formula & symmetry & case & functional & remark & result \\
\hline
film of Pt₃Sn(111) on OsB₂(110) (ruthenium diboride structure) & - & - & ML-r²SCAN+rVV10 & this method failed a lab check & adhesion work (no more than twice the surface energy of the metal) 3.4 J/m² \\
CaBi₆V₄O₂₀ & P1̄, #2 & - & ML-r2SCAN & - & elastic stiffness constant C11 98 GPa \\
GaAl3As4 & P-43m & interstitial As, in the growth that favours it most & ML-r²SCAN+rVV10 with HSE06 band edges & further charges may be stable & defect formation energy of the -1 charge state for E_F at the valence band edge 4.8 eV \\
MoNi₃Pd₃ & P6₃/m, #176 & - & ML-r2SCAN & - & ε_2^inter(1 eV) 72 \\
TbTeO₄Cl & P2₁, #4 & - & ML-r2SCAN & - & vibrational energy at 0 K 59 meV/atom \\
Sc5CoIr4 & P4/mmm & - & ML-r2SCAN & - & predicted band gap with SOC 0.0 eV \\
C₂H₂CdO₄ & P4₃2₁2, #96 & - & ML-r²SCAN and r²SCAN+rVV10 & - & sub-bandgap reflectance 0.057 \\
TiMn₃Co₄ & I4/mmm, #139 & - & ML-r2SCAN & - & DOS at E_F 0.44 per eV per atom \\
LiAlSi₂As₄ & I4̄, #82 & - & ML-r2SCAN & - & optical index n 3.0 \\
amorphous Ta₂O₅-ZnO-Nb₂O₅ (molar ratio 48:37.4:14.6) & - & - & ML-r²SCAN+rVV10 & a learned potential made the glass & avg. CN of cations 5.4 \\
Sc₃AsPt₄Se₂I₂ & Immm, #71 & - & ML-r2SCAN & - & average speed of sound 1.8 km s⁻¹ \\
La4SIn3 & P4/mmm & - & ML-r2SCAN & - & ε_2^inter(5 eV) 6.5 \\
amorphous Y37Nb29Hf18Si16 oxide & - & - & ML-r²SCAN+rVV10 & a learned potential made the glass & avg. CN of cations 6.0 \\
tetragonal TiAl₃(112) on top of fcc Cu(111) & - & - & ML-r²SCAN+rVV10 & - & work function of TiAl₃ minus that of Cu -0.7 eV \\
La₄Pr₂Zn₆Sb₃P₃O₆ & P2₁/c, #14 & - & ML-r2SCAN & - & largest phonon DOS gap 18 cm-1 \\
P2O5 & P41212 & - & ML-r²SCAN + SOC & - & valence-band spin splitting 0.0 meV \\
Co₃MoS₅ & C2/m, #12 & - & ML-r²SCAN+rVV10 & - & Fermi-level spin polarization magnitude 0 % \\
Zr8Ga2C3S3 & Pmm2 & - & ML-r2SCAN & - & minimum plasma frequency 1.4 eV \\
NiMn₂Te₆ & P3̄1m, #162 & - & ML-r²SCAN+rVV10 & - & elastic anisotropy (universal index) 2.1 \\
Cu₃Ni₈Ir₁₅Se₄ & P4/mmm, #123 & - & ML-r2SCAN & - & Q_LSP (−ε′/ε″) at 633 nm 0.3 \\
Cu₄Ni₄Pd & I4/mmm, #139 & - & ML-r2SCAN & - & spin polarization of the current 46 % \\
FeSiAsP & Cc & Si on Fe's site & ML-r²SCAN with HSE06 band edges & further charges may be stable & (+/0) thermodynamic transition level below the conduction band edge 0.7 eV \\
ZrAuIn₂ & Cmcm, #63 & - & ML-r2SCAN & - & volume-normalised absorption cross-section of a small spherical particle in water over 400–700 nm 12 μm²/μm³ \\
CaNi₄O₈ & R3̄m, #166 & - & ML-r²SCAN+U and HSE06 & - & highest LO frequency of the IR-active modes 695 cm-1 \\
CuHg₂FeS₄ & I4̄, #82 & - & ML-r2SCAN & - & predicted slope of the minimum direct gap vs. ln(V/V_0) -1.4 eV \\
Gd₃GaO₆ & Cmc2₁, #36 & - & ML-r²SCAN shifted to the HSE06 gap & - & energy at which direct absorption first reaches 10 per micrometre 6.1 eV \\
ScZrCuZn & F4̄3m, #216 & - & ML-r2SCAN & - & elastic stiffness constant C12 84 GPa \\
CaNi₄C & Cmcm, #63 & - & ML-r2SCAN & - & elastic stiffness constant C12 103 GPa \\
Ag2HgGeSeS3 & Cm & - & ML-r2SCAN & - & transverse acoustic velocity 1.6 km s⁻¹ \\
MgAg & Pm3̄m, #221 & - & ML-r2SCAN & - & ρ·λ 9 ×10⁻¹⁶ Ω m² \\
Sr₂Ga₂Ge₅Pd₃ & Pmm2, #25 & - & ML-r2SCAN & - & volume-normalised absorption cross-section of a small spherical particle in water over 400–700 nm 17 μm²/μm³ \\
KHTeO₄ & P2₁/c, #14 & - & ML-r2SCAN & - & c_v at 298 K 0.52 J/g·K \\